All results below come from a machine-learned surrogate that estimates what the named method would give; none is a calculation or measurement. Some random noise has been added.

With estimated HSE06, the defect-defect binding energy for a defect pair in 4H-SiC with one Nb atom in an interstitial position next to Re on the Si sublattice (remark: all defects neutral) is 3.6 eV.
For reference, the estimated r2SCAN segregation energy per atom (most stable interface position minus a position inside the semiconductor) for the Pt_i defect at the interface of La on Ge(110) (remark: an idealized interface) is -3.4 eV.
Estimated HSE06 puts the neutral complex binding energy for wurtzite BeO containing substitutional Te on the O site and the Pt_i defect as nearest neighbours at about 2.6 eV.
For reference, the estimated r2SCAN+rVV10 work of adhesion (energy per area to part the interface into relaxed surfaces, leaving the impurity where the energy is lower) for anti-CdI2-type Ta2C(0001) covered first with an amount of P equivalent to 0.19 ML and then with Cr(110) (remark: this method has passed no lab check, and failed one on pairs that react) is 4.0 J/m2.
For an extra Al atom between lattice sites located at the Si(001)/amorphous ScTaO4 boundary (remark: an idealized interface; a learned potential made the glass), estimated r2SCAN gives the dopant segregation energy (positive if the dopant prefers the semiconductor interior to every interface site) as about -2.11 eV.
Estimated HSE06 puts the association energy (energy released on pairing, with all species neutral) for the Pt interstitial with Mn at an interstitial site as its nearest neighbour in θ-Al2O3 at about 2.0 eV.
When LaNi3 (relaxed from COD 1539220) on Si(111) with a substitutional N atom at the interface (remark: an idealized interface) is treated with estimated r2SCAN, the dopant segregation energy (positive if the dopant prefers the semiconductor interior to every interface site) is about -3.0 eV.
Using estimated r2SCAN, we find that the segregation energy (minimum dopant energy over interface sites minus its energy within the semiconductor) for substitutional S on the Ge site at the interface of YPt3 (relaxed from COD 1537937) on Ge(110) (remark: an idealized interface) is -2.5 eV.
The short answer is that the estimated HSE06 association energy (energy released on pairing, with all species neutral) for the nearest-neighbour pair of the Zn_Ge substitutional defect and the F-on-Ge substitution in SiGe, ordered as zinc blende (the real alloy is random) is 1.3 eV.
With the estimated r2SCAN functional, the interfacial segregation energy for substitutional Sb on the Si site at the Mg (hcp)/Si(110) interface (remark: an idealized interface) works out to about -1.0 eV.
We report the estimated r2SCAN+rVV10 relaxed film-substrate work of separation for the interface between Cu3Au(111) and IrO2(110) (rutile structure) containing 0.25 ML of C (remark: this method has passed no lab check, and failed one on pairs that react) as 2.19 J/m2.
In estimated r2SCAN, the work of separation (relaxed, with the impurity staying on whichever surface gives the lower energy) associated with Mo(110)/NaCl(110) (rock salt structure) with an amount of P equivalent to 1/3 ML between film and substrate (remark: not checked against measurements) is 0.32 J/m2.
What does estimated HSE06 give for the binding energy (drop in energy from two distant neutral defects to one neutral pair) of Ta at a site normally held by Si and Ga substituting for Ge in adjacent positions in the SiGe (F-43m) lattice? 0.66 eV.
